These calculated values have been blurred a little, so none is exact.

[approximate r²SCAN+rVV10 with HSE06 band edges] The valence offset (film less substrate) for rhombohedral KTbS₂ (101̄4) covered by orthorhombic dicalcium silicate (100) (remark: 4f levels left out) is -1.43 eV.
For tetragonal tin monoxide (001) covered by cubic cesium lead chloride (100), the valence offset (film less substrate) at the approximate r²SCAN+rVV10 with HSE06 band edges level of theory is about -0.10 eV.
Result for cubic carbon (100) covered by tetragonal Sm₂O₂Te (103) (remark: 4f levels left out), approximate r²SCAN+rVV10 with HSE06 band edges level, valence offset (film less substrate): about 0.21 eV.
When F-43m AlAs(110) on C2/m Ga2O3(100) is treated with approximate r²SCAN+rVV10 with HSE06 band edges, the valence offset (film less substrate) is about 2.72 eV.
Evaluating the valence offset (film less substrate) for Fm-3m MgO(100) on F-43m CdTe(100) with approximate r²SCAN+rVV10 with HSE06 band edges gives about -2.57 eV.
For tetragonal copper tungsten sulfide (001) covered by silica (001) (I4̄2d), the valence offset (film less substrate) expected from approximate r²SCAN+rVV10 with HSE06 band edges is about -3.24 eV.
